Predictions of a model fitted to DFT for known or invented materials:

- orthorhombic Fe$_4$SeS$_7$ (Cccm, orthorhombic): ML-r²SCAN+rVV10 formation energy from the elements -0.4 eV per atom
- rhombohedral Ba$_3$Eu$_2$SiF$_{14}$ (R$\bar{3}$m, rhombohedral): ML-DFT-HSE06 high-frequency relative permittivity 2.3